Predictions of a model fitted to DFT for known or invented materials (not simulated directly)

ML-r²SCAN+rVV10 run on Cs2 Sn1 Te4 Ti1 (space group Fddd), (001) surface, from the bulk band edges finished: E_vac − E_VBM = 4.21 eV